Output of a DFT surrogate for possibly hypothetical materials (not first-principles results)

Q: What does ML-HSE06+SOC give for Al0.4375Ga0.5625N/In0.0625Al0.25Ga0.6875N on Al0.1875Ga0.8125N(10−10) (remark: this method failed a lab check)?
A: The CBM of In0.0625Al0.25Ga0.6875N relative to Al0.4375Ga0.5625N is -0.38 eV.

Task: estimate the ML-HSE06+SOC result for the interface of GaP with Al0.75Ga0.25As0.75Sb0.25, coherently strained to (001)-oriented GaP (remark: this method failed a lab check).
Answer: CBM of Al0.75Ga0.25As0.75Sb0.25 relative to GaP -0.51 eV

Task: estimate the ML-HSE06+SOC result for the interface of Ge with AlxGa1−xAs (x = 0.4375), coherently strained to (001)-oriented GaAs (remark: this method failed a lab check).
Answer: CBM of Al0.4375Ga0.5625As relative to Ge 0.29 eV

Task: estimate the ML-HSE06+SOC result for the interface of AlAs1−xPx (x = 0.4375) with Al0.5Ga0.5As0.0625P0.9375, coherently strained to (001)-oriented GaP (remark: this method failed a lab check).
Answer: CBM of Al0.5Ga0.5As0.0625P0.9375 relative to AlAs0.5625P0.4375 0.26 eV

Q: What does ML-HSE06+SOC give for the interface of GaAs1−xSbx (x = 0.0625) with In0.5625Ga0.4375As0.3125P0.6875, coherently strained to (110)-oriented Ge (remark: this method failed a lab check)?
A: The CBM of In0.5625Ga0.4375As0.3125P0.6875 relative to GaAs0.9375Sb0.0625 is 0.01 eV.

Task: estimate the ML-HSE06+SOC result for the interface of Hg0.375Cd0.4375Mg0.1875S0.5625Se0.25Te0.1875 with InxGa1−xAs (x = 0.4375), coherently strained to (001)-oriented CdSe (remark: this method failed a lab check).
Answer: CBM of In0.4375Ga0.5625As relative to Hg0.375Cd0.4375Mg0.1875S0.5625Se0.25Te0.1875 -0.06 eV

Q: What does ML-HSE06+SOC give for In0.9375Al0.0625As0.875Sb0.125/In0.0625Al0.5Ga0.4375Sb on GaSb(110) (remark: this method failed a lab check)?
A: The CBM of In0.0625Al0.5Ga0.4375Sb relative to In0.9375Al0.0625As0.875Sb0.125 is 1.24 eV.

Task: estimate the ML-HSE06+SOC result for Si0.09375Ge0.90625/Si0.03125Ge0.96875 on GaAs(001) (remark: this method failed a lab check).
Answer: CBM of Si0.03125Ge0.96875 relative to Si0.09375Ge0.90625 -0.01 eV

Task: estimate the ML-HSE06+SOC result for the interface of In0.4375Al0.1875Ga0.375As0.25P0.75 with Al0.25Ga0.75As0.375P0.625, coherently strained to (001)-oriented AlAs (remark: this method failed a lab check).
Answer: CBM of Al0.25Ga0.75As0.375P0.625 relative to In0.4375Al0.1875Ga0.375As0.25P0.75 -0.04 eV

Task: estimate the ML-HSE06+SOC result for the interface of AlxGa1−xAs (x = 0.625) with AlxGa1−xAs (x = 0.5), coherently strained to (001)-oriented GaAs (remark: this method failed a lab check).
Answer: CBM of Al0.5Ga0.5As relative to Al0.625Ga0.375As 0.07 eV

Q: What does ML-HSE06+SOC give for the interface of MgSe1−xTex (x = 0.1875) with AlAs1−xSbx (x = 0.5625), coherently strained to (110)-oriented AlSb (remark: this method failed a lab check)?
A: The CBM of AlAs0.4375Sb0.5625 relative to MgSe0.8125Te0.1875 is 0.09 eV.

Q: What does ML-HSE06+SOC give for the interface of In0.4375Ga0.5625As0.625P0.375 with AlP, coherently strained to (001)-oriented GaAs (remark: this method failed a lab check)?
A: The CBM of AlP relative to In0.4375Ga0.5625As0.625P0.375 is -0.18 eV.